The N_O–O_N double antisite in Pb10H12Cl2CuN4O2 (#2) (charge: 0) was studied in ML-r²SCAN+rVV10, where its energy to exchange two nearby atoms equals 1.51 eV. Within ML-r²SCAN+rVV10, Ga and S on each other's sites in GaS (R3m) (charge: 0) is found to have an energy to exchange two nearby atoms of 4.66 eV.